According to ML-hybrid DFT (HSE06), Sr3F5Cl (C2/c) has a predicted band gap of 7.8 eV. At the ML-hybrid DFT (HSE06) level, Mn15H15FCuN3 (Cmc21) shows a predicted band gap of 0.9 eV. At the ML-hybrid DFT (HSE06) level, Ca2NiSi (Amm2) shows a predicted band gap of 0.0 eV. According to ML-hybrid DFT (HSE06), SrMn(SeO4)2 (R-3) has a predicted band gap of 4.0 eV. According to ML-PBE0, Ba3Si6O7(CBr2)2Br4 (P1) has a predicted band gap of 5.8 eV. At the ML-hybrid DFT (HSE06) level, La24V7AsO56 (Fmm2) shows a predicted band gap of 4.5 eV. At the ML-hybrid DFT (HSE06) level, AlV4Ga3O16 (C2/c) shows a predicted band gap of 4.4 eV. At the ML-hybrid DFT (HSE06) level, AgLi4NbO5 (P-1) shows a predicted band gap of 3.8 eV. At the ML-hybrid DFT (HSE06) level, Lu3Au2In3 (P63/mmc) shows a predicted band gap of 0.0 eV. At the ML-hybrid DFT (HSE06) level, ZrSnF6 (C2) shows a predicted band gap of 5.5 eV. According to ML-hybrid DFT (HSE06), Cr2Cl5 (P21/m) has a predicted band gap of 1.2 eV. According to ML-hybrid DFT (HSE06), RbZn2Sn3GeAs7 (P-43m) has a predicted band gap of 0.2 eV. At the ML-hybrid DFT (HSE06) level, Ca5O4(OH)2 (P-3m1) shows a predicted band gap of 5.5 eV. At the ML-hybrid DFT (HSE06) level, gadolinium oxynitrate (Pcca) shows a predicted band gap of 4.8 eV. At the ML-hybrid DFT (HSE06) level, BaMg2Ta3NbAs2O18 (P-1) shows a predicted band gap of 4.7 eV. According to ML-hybrid DFT (HSE06), Y2CdSe4 (Fd-3m) has a predicted band gap of 1.4 eV.